Estimates, from a fitted model

compound | ML-estimated IP [eV]
OH6NGeCl3, 7.33
YHS, 6.37
TbTe5Ag7, 5.11
H6CGeNBr3, 6.24
CdC6N5H5O2, 7.45
CaMg2P2, 4.58
SnCBr3NO6, 8.00
CaLa2Ta2N6, 3.90